Estimated by a model fitted to DFT

MgO, Sr dopant on a Mg site paired with a Ni interstitial defect by surrogate HSE06 (remark: shallow levels aren't counted) → transition level above valence band (+3/+2) 0.41 eV
monoclinic Ga<sub>2</sub>O<sub>3</sub>, gallium divacancy by ML-predicted HSE06 (remark: shallow levels aren't counted) → transition level above valence band (-4/-5) 2.89 eV
2H-WS<sub>2</sub> (P6<sub>3</sub>/mmc), Mo dopant on a W site paired with a C interstitial defect by surrogate HSE06 → binding energy (positive if they attract) (between neutral defects) 0.29 eV
GaN, Ti dopant on a Ga site paired with a Be interstitial defect by ML-predicted HSE06 → binding energy (positive if they attract) (Ti_Ga(0) + Be_i(+2) + e⁻ → Ti_Ga–Be_i(+1)) 0.68 eV